Machine-learning estimates, not calculations

At the ML-HSE06 level, Zn on the Mg sublattice directly beside P at a site normally held by Mg in rock-salt MgO shows a complex binding energy for total charge -1 of 0.66 eV.
At the ML-HSE06 level, a Mn_i interstitial beside chlorine in place of one arsenic atom in zinc-blende AlAs (remark: shallow levels aren't counted) shows a ε(0/-1) − E_V of 2.07 eV.
At the surrogate HSE06 level, the -1 state of Br interstitial in rhombohedral LiTaO3 shows a diffusion barrier of 1.11 eV.
At the ML-predicted HSE06 level, substitutional Y on the Zn sublattice beside Mn in place of one Zn atom in InGaZnO4 (P2/m) (an ordered alloy) shows a binding energy of the +1 complex of 0.1 eV.
At the estimated HSE06 level, the Mo_Zn-Se_S complex in zinc-blende ZnS (F-43m) (remark: shallow levels aren't counted) shows a transition level above valence band (+1/0) of 1.82 eV.
According to ML-HSE06, a complex of indium substituting for aluminum and a Be_i interstitial in α-Al2O3 has a binding energy (positive if they attract) (Fermi level at mid-gap) of 0.13 eV.
According to estimated HSE06, N migration by the interstitial mechanism in Ga2O3 (C2/m) (β-phase, charge -3) has a migration barrier of 1.47 eV.
At the ML-predicted HSE06 level, the nearest-neighbour configuration of the Be interstitial and a single O atom replacing Zr in HfZrO4 (Pc) (an ordered alloy) (remark: shallow levels aren't counted) shows a E_C − ε(-4/-5) of 0.1 eV.
At the ML-estimated HSE06 level, the F_O-Se_O pair in polar orthorhombic HfO2 shows a binding energy (Fermi level at the host's own trapped hole's level) of -1.08 eV.
According to estimated HSE06, the As_Zn-Y_Zn complex in zinc-blende ZnTe has a reaction energy gain for As_Zn(-1) + Y_Zn(+1) → As_Zn–Y_Zn(0) of 0.59 eV.
According to ML-HSE06, Cu on interstitial sites carrying total charge +2 in Sc2O3 (Ia-3) (bixbyite) has a kinetic barrier to long-range diffusion of 1.35 eV.
According to ML-predicted HSE06, K on Ga's site next to S on As's site in CuAu-I ordered InGaAs2 (P-4m2) (an ordered alloy) (remark: shallow levels aren't counted) has a 0/-1 level relative to the VBM of 0.14 eV.
According to ML-HSE06, a nearest-neighbor pair of a phosphorus atom occupying a silicon site and bismuth in place of one carbon atom in 4H-SiC (remark: shallow levels aren't counted) has a ε(+2/0) − E_V of 1.89 eV.
At the estimated HSE06 level, As on a lattice site neighboring interstitial vanadium in cubic diamond (carbon) shows a binding energy (energy cost of separating the pair) for neutral pair from neutral constituents of 3.29 eV.
According to ML-HSE06, a complex of Mo at a Ga site and an extra, interstitial Be atom in alpha-GaN has an energy lowering upon pairing, Mo_Ga(0) + Be_i(+2) → Mo_Ga–Be_i(+2) of 0.52 eV.
According to estimated HSE06, Ag on Ga's site next to Cl on Sb's site in GaSb-I has a binding energy (positive if they attract) (Ag_Ga(-2) + Cl_Sb(+2) → Ag_Ga–Cl_Sb(0)) of 1.56 eV.